Estimates for ideal, clean interfaces

Formula, Functional, Remark, Work of separation W_sep [J m-2]
Pnma Ca2Si(100) on Fm-3m GeTe(100), estimated r²SCAN+rVV10, -, 1.3
Cmcm ZrSi(010) on C2/c Ta2O5(110), estimated r²SCAN+rVV10, this method failed a lab check: work of separation, 1
cementite-type Cr3C(011) on top of cubic lutetium monosulfide (100), estimated r²SCAN+rVV10, -, 2.5
P4/mmm BaNb7O9(001) on P42/mnm V8N(110), estimated r²SCAN+rVV10, -, 3.1
tetragonal potassium tetrachloroplatinate (001) on top of rhombohedral SrZrN2(10-14), estimated r²SCAN+rVV10, -, 0.5
hexagonal beryllium(0001) on top of cubic cobalt monosilicide (100), estimated r²SCAN+rVV10, -, 3.1
cubic LiZn(110) on top of trigonal tantalum hemicarbide (01-11), estimated r²SCAN+rVV10, -, 2.5
silver(111) on a zinc aluminate (001) (spinel structure) substrate, estimated r²SCAN+rVV10, this method failed a lab check: a work of adhesion's change between two substrates, 0.7
cubic cadmium fluoride (110) on top of orthorhombic Gd3NbO7(100), estimated r²SCAN+rVV10, -, 2.1
F-43m CuCl(110) on F-43m ZnS(100), estimated r²SCAN+rVV10, -, 0.8
I-42m Ag2ZnSnS4(110) on R-3m CuCrO2(1-102), estimated r²SCAN+rVV10, -, 0.9
tetragonal trinickel phosphide (110) on top of cubic lead selenide (100), estimated r²SCAN+rVV10, this method failed a lab check: work of separation, 1.2
lorándite TlAsS2(001) on top of cubic cesium chloride (110), estimated r²SCAN+rVV10, -, 0.3
tetragonal pentaniobium trisilicide (110) on top of fcc nickel(100), estimated r²SCAN+rVV10, -, 4.6
hexagonal LaCu2(10-11) on top of rhombohedral KNdS2(0001), estimated r²SCAN+rVV10, this method failed a lab check: work of separation, 0.4
hexagonal zinc(0001) on top of hexagonal silicon nitride (10-10), estimated r²SCAN+rVV10, this method failed a lab check: work of separation, 1.7